Surrogate-model predictions for real and hypothetical materials (not simulated directly)

amorphous Hf₀.₃₆Al₀.₂₈La₀.₂₁Ta₀.₁₅O₁.₈₃
functional: ML-r2SCAN+rVV10
remark: a learned potential made the glass
density (d): 7.11 g/cm^3

C1 Hf1 N2 Ti2 (P-3m1, trigonal), N diffusion via vacancies, path: the easiest
functional: ML-r2SCAN on a learned potential's paths
activation barrier for hopping: 3.69 eV